P₉H₁₈N₄O₅ (space group P2₁, no. 4) | ML-r2SCAN+rVV10 shifted to the HSE06 gap | photon energy at which the direct absorption coefficient reaches 1 μm⁻¹ 4.7 eV
Ca₆MgW₄O₁₈ (space group C2/c, no. 15) | ML-r2SCAN+U shifted to the HSE06 gap | photon energy at which the direct absorption coefficient reaches 1 μm⁻¹ 1.6 eV
K₂IrF₆ (space group P3̄m1, no. 164) | ML-r2SCAN shifted to the HSE06 gap | photon energy at which the direct absorption coefficient reaches 1 μm⁻¹ 2.3 eV
CsBaAs (space group P4/nmm, no. 129) | ML-r2SCAN+rVV10 shifted to the HSE06 gap | photon energy at which the direct absorption coefficient reaches 1 μm⁻¹ 1.9 eV